Estimated by a model fitted to DFT

estimated HSE06 run on monoclinic HfO2 (P21/c), Ca on Hf's site next to interstitial Cr (remark: shallow levels aren't counted) finished: (+1/+2) defect level below the bottom of the conduction band = 4.06 eV